La$_{4}$Al$_{7}$In$_{8}$Ag$_{7}$Pt [Pmma, no. 51]; ML-DFT-r2SCAN; ε$_{1}$ at 633 nm: -3.6
IrSiAs$_{3}$ [Pc, no. 7]; ML-DFT-r2SCAN; F$_{vib}$(600 K): -109 meV per atom
Y$_{2}$FeCo$_{3}$B$_{9}$O$_{21}$ [Cmme, no. 67]; ML-r2SCAN+U; mean sound velocity v$_{m}$: 5.52 km/s
CaLa$_{2}$Ag$_{2}$ [I4/mmm, no. 139]; ML-DFT-r2SCAN; solar absorptance of an opaque sample: 38.5 %